formula & functional & remark & density [g/cm3] \\
\hline
amorphous Al$_{25.3}$Si$_{14.6}$B$_{3}$O$_{28.6}$N$_{28.6}$ & ML-r2SCAN+rVV10 & a learned potential made the glass & 2.96 \\
amorphous tantalum barium lanthanum oxide (Ta$_{0.74}$Ba$_{0.15}$La$_{0.11}$O$_{2.165}$) & ML-r2SCAN+rVV10 & a learned potential made the glass & 7.26 \\
Fe-Co-P glass (32 at.% Co and 14 at.% P, balance Fe) & ML-r2SCAN & a learned potential made the glass & 7.66 \\
amorphous Hf78Ta22 oxide & ML-r2SCAN+rVV10 & a learned potential made the glass & 9.17 \\
amorphous Ag$_{9}$S & ML-r2SCAN+rVV10 & a learned potential made the glass & 8.50 \\
amorphous silicon niobium oxide (Si$_{0.61}$Nb$_{0.39}$O$_{2.195}$) & ML-r2SCAN+rVV10 & a learned potential made the glass & 2.97 \\
amorphous Si-Ti-P (29 at.% Ti and 19 at.% P, balance Si) & ML-r2SCAN & a learned potential made the glass & 4.02 \\
amorphous gallium indium zirconium oxide (Ga$_{0.41}$In$_{0.4}$Zr$_{0.19}$O$_{1.595}$) & ML-r2SCAN+rVV10 & a learned potential made the glass & 5.94 \\
amorphous Mg$_{22.2}$Si$_{21.3}$O$_{39.5}$N$_{16.9}$ & ML-r2SCAN+rVV10 & a learned potential made the glass & 2.87 \\
amorphous Al$_{36.6}$Ga$_{4.1}$O$_{55.7}$N$_{3.6}$ & ML-r2SCAN+rVV10 & a learned potential made the glass & 3.39 \\
amorphous tungsten lanthanum silicon oxide (W$_{0.67}$La$_{0.25}$Si$_{0.08}$O$_{2.545}$) & ML-r2SCAN+rVV10 & a learned potential made the glass & 5.69 \\
amorphous barium lead bismuth oxide (Ba$_{0.45}$Pb$_{0.45}$Bi$_{0.1}$O$_{1.05}$) & ML-r2SCAN+rVV10 & a learned potential made the glass & 6.90 \\